Estimated by a model fitted to DFT

estimated HSE06 predicts that the N_C-Ga_C complex in 3C-carborundum (remark: shallow levels aren't counted) has a double donor level (+1/+2) above Ev of 0.23 eV.